A machine-learned model estimated all of the following values to approximate the stated functional; they are not calculations or measurements. Some random noise has been added.

System: a single N interstitial at the interface of PdGe (MnP type) on Si(111) (remark: an idealized interface); functional: ML-r2SCAN; segregation energy (dopant energy at the best interface site minus that inside the semiconductor): -0.84 eV.
For the segregation energy (dopant energy at the best interface site minus that inside the semiconductor) of the In-on-Ge substitution at the Zn (hcp)/Ge(001) interface (remark: an idealized interface), ML-r2SCAN yields -1.2 eV.
The ML-r2SCAN number for the segregation energy (energy change on moving the dopant from inside the semiconductor to its most stable interface site) of interstitial Al placed at the Mo-on-Si(110) interface (remark: an idealized interface) is -2.4 eV.
The segregation energy (energy change on moving the dopant from inside the semiconductor to its most stable interface site) obtained with ML-r2SCAN for Zn substituting for Si where Pd (fcc) meets Si(111) (remark: an idealized interface) is -1.9 eV.
In the ML-r2SCAN description of an interstitial Ti atom at the interface of Ge(111) with an overlayer of ZrSi (remark: an idealized interface), the best-site segregation energy (interface minus semiconductor interior) is -3.00 eV.
The ML-r2SCAN number for the segregation energy (negative when the best interface site is more stable than a site inside the semiconductor) of HfB2 on Si(001) with interstitial Li at the interface (remark: an idealized interface) is about -0.3 eV.
Result for Cd on Si(111) with one B atom in an interstitial position at the interface (remark: an idealized interface), ML-r2SCAN level, energy of segregation (dopant at the optimal interface site minus dopant in the semiconductor): -2.1 eV.
